Rough figures, taken from calculations and perturbed at random

approximate HSE06 gives the P_C-C_i associate in 4H-SiC (remark: P_C–C_i(0) is lower with its parts further apart) an E(+1/0) - E_VBM of 2.65 eV.